{"compound": "Lu2GeO5", "space_group": "No. 15", "method": "ML-DD-r2SCANH with spin-orbit coupling", "predicted band gap Eg [eV]": 7.02}
{"compound": "Ga2SbAs", "space_group": "I-42d", "method": "ML-HSE06", "predicted band gap Eg [eV]": 1.08}
{"compound": "Y4O5S", "space_group": "No. 5", "method": "ML-HSE06", "predicted band gap Eg [eV]": 4.35}
{"compound": "Sr2AlTaO6", "space_group": "No. 148", "method": "ML-HSE06", "predicted band gap Eg [eV]": 5.45}
{"compound": "La4MgOSe6", "space_group": "No. 186", "method": "ML-HSE06", "predicted band gap Eg [eV]": 2.90}
{"compound": "HgFBr2", "space_group": "No. 12", "method": "ML-G0W0 with spin-orbit coupling", "predicted band gap Eg [eV]": 3.20}
{"compound": "ThO2Cl2", "space_group": "No. 12", "method": "ML-HSE06", "predicted band gap Eg [eV]": 5.15}
{"compound": "Ac2Bi7O14", "space_group": "No. 1", "method": "ML-HSE06", "predicted band gap Eg [eV]": 1.28}